1. amorphous Ta0.7Si0.3O2.35/Ge: ML-r2SCAN with hybrid band edges (remark: a learned potential made the glass; this method failed a lab check) electron barrier 1.9 eV
2. amorphous Zr0.8Si0.2O1.2/monolayer WSe2: ML-r2SCAN with hybrid band edges (remark: a learned potential made the glass; this method failed a lab check) electron barrier 1.4 eV